Predictions of a model fitted to DFT for real and hypothetical materials

* AlAsO3 (Pna21): ML-r²SCAN maximum d33 over all directions 10 pC/N
* chlorosodalite (Al3ClNa4O12Si3): ML-r²SCAN maximum d33 over all directions 4 pC/N
* HgLiPS4 (I-4): ML-r2SCAN and HSE06 maximum d33 over all directions 10 pC/N
* Ba3FeO7Pa (Aea2): ML-r2SCAN+U and HSE06 maximum d33 over all directions 10 pC/N
* MgGa2SnP4 (I-42m): ML-r²SCAN maximum d33 over all directions 1 pC/N
* Ca6Ge6MgNi2O21 (Cmm2): ML-r²SCAN maximum d33 over all directions 2 pC/N
* C2Li2O9V (I4cm): ML-r2SCAN+U and HSE06 maximum d33 over all directions 7 pC/N
* Li8N2Se (I41md): ML-r²SCAN maximum d33 over all directions 7 pC/N